Task: estimate the ML-r²SCAN result for Sc2Ti6AgP12 [Cmcm].
Answer: intraband plasma energy at the r2SCAN level 2.53 eV

Task: estimate the ML-r²SCAN result for orthorhombic AsIn₅Rh₆ [Immm].
Answer: plasma energy 4.08 eV

Task: estimate the ML-r2SCAN+rVV10 result for trigonal FeInPdZn [P3̄m1].
Answer: plasma energy 4.45 eV

Task: estimate the ML-r²SCAN result for YMg2Au2Zn2 [R-3m].
Answer: plasma energy 5.71 eV

Q: What does ML-r²SCAN give for V2WAu2C2 [P63/mmc]?
A: The plasma energy is 3.97 eV.

Task: estimate the ML-r²SCAN result for rhombohedral RbS₄Y₃ [R3̄m].
Answer: plasma energy 3.46 eV

Q: What does ML-r2SCAN+rVV10 give for Ag4CoCl7 [P-1]?
A: The plasma energy is 0.93 eV.

Q: What does ML-r²SCAN give for rhombohedral N₄Zr₅ [R3̄m]?
A: The plasma energy is 3.68 eV.

Q: What does ML-r²SCAN give for orthorhombic Co₃Ga₂GeSi₃ [Pmn2₁]?
A: The plasma energy is 3.70 eV.

Task: estimate the ML-r2SCAN+rVV10 result for cubic ordered YTe₀.₂₅S₀.₇₅ [Pm3̄m].
Answer: plasma energy 5.68 eV

Q: What does ML-r²SCAN give for tetragonal AuCu₃Ga₄Nd₂ [P4̄m2]?
A: The plasma energy is 5.32 eV.

Task: estimate the ML-r²SCAN result for Sr2Au6Si3 [P-62m].
Answer: plasma energy 4.00 eV

Q: What does ML-r²SCAN give for monoclinic Ba₅Ga₃In₄Mg₈Pd₄ [C2/m]?
A: The plasma energy is 2.87 eV.

Q: What does ML-r²SCAN give for tetragonal Al₂CuLa₃ [P4/mmm]?
A: The plasma energy is 3.40 eV.

Q: What does ML-r²SCAN give for tetragonal Ag₁₄La₂Pd₅Sc₁₀Sn [I4̄2m]?
A: The plasma energy is 2.43 eV.

Q: What does ML-r²SCAN give for MgCu6Si2 [P4/mmm]?
A: The plasma energy is 6.24 eV.

Task: estimate the ML-r²SCAN result for tetragonal CoNiPd₂ [P4/mmm].
Answer: plasma energy 6.59 eV

Q: What does ML-r²SCAN give for TiFe6Al6 [Immm]?
A: The plasma energy is 3.02 eV.

Q: What does ML-r²SCAN give for tetragonal As₂₁Au₂Cu₆La₁₂N₇ [I4̄2m]?
A: The plasma energy is 2.80 eV.

Q: What does ML-r²SCAN give for La3InSi2AgOs [Cmcm]?
A: The intraband plasma energy at the r2SCAN level is 2.22 eV.

Task: estimate the ML-r²SCAN result for SrPdGa [Pbcm].
Answer: plasma energy 3.26 eV

Q: What does ML-r²SCAN give for tetragonal B₂SiTa₅ [I4/mcm]?
A: The plasma energy is 3.47 eV.

Task: estimate the ML-r²SCAN result for tetragonal Pd₆SbY [P4/mmm].
Answer: plasma energy 3.15 eV

Q: What does ML-r²SCAN give for rhombohedral Al₂LaMgNiPt [R3̄]?
A: The plasma energy is 3.51 eV.